Values estimated by a neural network for real and hypothetical materials (not calculations)

ML-r2SCAN with HSE06 band edges gives P on Si's site in Cu2SiS3 (Cc) (remark: further charges may be stable) a transition level below conduction band (0/-1) of 1.35 eV.

ML-DD-RSH-CAM predicts that a Li-for-Cd substitution in CdZn4Te4Se (Imm2, #44) (remark: further charges may be stable) has a transition level below conduction band (0/-1) of 2.09 eV.

ML-r2SCAN+rVV10 with HSE06 band edges predicts that a N-for-S substitution in Cu2Ga2Te3S (C2, #5) (remark: further charges may be stable) has a transition level below conduction band (0/-1) of 1.43 eV.

ML-r2SCAN with HSE06 band edges gives a Sn-for-Zr substitution in Zr3SiO8 (I-42m, #121) (remark: further charges may be stable) a transition level below conduction band (0/-1) of 1.44 eV.

ML-r2SCAN with HSE06 band edges predicts that Cu on In's site in Cu2In2SeS3 (Cc) (remark: further charges may be stable) has a transition level below conduction band (0/-1) of 0.83 eV.

ML-r2SCAN with HSE06 band edges gives a N-for-O substitution in magnesium orthosilicate (Mg2SiO4) (P-3m1, #164) (remark: further charges may be stable) a transition level below conduction band (0/-1) of 3.94 eV.

ML-r2SCAN with HSE06 band edges predicts that Se on Sb's site in Al8SbAs7 (F-43m) (remark: further charges may be stable) has a transition level below conduction band (0/-1) of 0.01 eV.

ML-r2SCAN with HSE06 band edges predicts that a Na-for-Ba substitution in double perovskite barium indium niobate (remark: further charges may be stable) has a transition level below conduction band (0/-1) of 4.51 eV.

ML-r2SCAN with HSE06 band edges predicts that a vacancy on the O sublattice in MgMnW3O8 (Cm, #8) (remark: further charges may be stable) has a transition level below conduction band (0/-1) of 0.50 eV.

ML-r2SCAN+rVV10 with HSE06 band edges predicts that a Tm-for-W substitution in tungsten telluride (WTe2) (P6_3/mmc, #194) (remark: further charges may be stable; 4f levels left out) has a transition level below conduction band (0/-1) of 0.83 eV.

ML-r2SCAN+rVV10 with HSE06 band edges predicts that a F self-interstitial in rubidium cadmium trifluoride (RbCdF3) (Pnma, #62) (remark: further charges may be stable) has a transition level below conduction band (0/-1) of 4.11 eV.

ML-HSE06 predicts that a Cr-for-Mg substitution in ordered Mg0.5Zn0.5Se (P-4m2, #115) (remark: further charges may be stable) has a transition level below conduction band (0/-1) of 0.49 eV.

ML-r2SCAN+rVV10 with HSE06 band edges gives a P-for-Se substitution in Rb4Th2(Si2Se6)3 (P-1, #2) (remark: further charges may be stable) a transition level below conduction band (0/-1) of 1.73 eV.

ML-r2SCAN with HSE06 band edges predicts that a Na-for-Ba substitution in BaAl4S7 (Pmn2_1, #31) (remark: further charges may be stable) has a transition level below conduction band (0/-1) of 3.32 eV.

ML-HSE06 predicts that a P-for-Si substitution in ordered SiSe0.5S1.5 (Cm, #8) (remark: further charges may be stable) has a transition level below conduction band (0/-1) of 1.27 eV.

ML-DD-RSH-CAM gives a Mg-for-In substitution in In2SnO5 (Cmcm, #63) (remark: further charges may be stable) a transition level below conduction band (0/-1) of 2.15 eV.

ML-HSE06 gives a Se self-interstitial in CuCdSbSe3 (Cc, #9) (remark: further charges may be stable) a transition level below conduction band (0/-1) of 0.33 eV.

ML-r2SCAN with HSE06 band edges gives a Co-for-Sn substitution in BeSnAs2 (I-42d, #122) (remark: further charges may be stable) a transition level below conduction band (0/-1) of 1.04 eV.

ML-r2SCAN with HSE06 band edges predicts that N on Se's site in Ga2GeSe (I-42d) (remark: further charges may be stable) has a transition level below conduction band (0/-1) of 1.16 eV.

ML-DD-RSH-CAM gives Ge on Ga's site in GaAlAs2 (P-4m2) (remark: further charges may be stable) a transition level below conduction band (0/-1) of 0.10 eV.

ML-r2SCAN+rVV10 with HSE06 band edges predicts that Hg on In's site in HgInPSe (R3m) (remark: further charges may be stable) has a transition level below conduction band (0/-1) of 0.59 eV.

ML-r2SCAN+rVV10 with HSE06 band edges gives a vacancy on the Co sublattice in cobalt arsenic sulfide (CoAsS) (P2_13, #198) (remark: further charges may be stable) a transition level below conduction band (0/-1) of 0.99 eV.

ML-DD-RSH-CAM gives a S-on-Ga antisite defect in BiGaS3 (P2_1/m, #11) (remark: further charges may be stable) a transition level below conduction band (0/-1) of 1.21 eV.

ML-DD-RSH-CAM gives a vacancy on the Se sublattice in AgInSSe (Cc, #9) (remark: further charges may be stable) a transition level below conduction band (0/-1) of 0.03 eV.